Estimates, from a fitted model

# ML-estimated bandgap [eV]; ML-estimated volume per atom [Å³]; ML-estimated high-frequency permittivity
As1 F8 P1 6.82 15.06 1.95
Bi13 K9 Se24 0.82 30.5 11.3
Pb₀.₈₃Sn₀.₁₇S 0.76 25.9 16.4
Ba1 Mo4 O16 Pr2 3.50 14.89 3.99
Ag2 Gd2 S6 Si1 2.59 21.2 6.8
Nb2 Ni3 O12 Si2 3.23 10.88 4.04
Al1 Cl3 H3 P1 5.97 20.4 2.78
Cd1 La2 Se4 1.92 27.9 7.0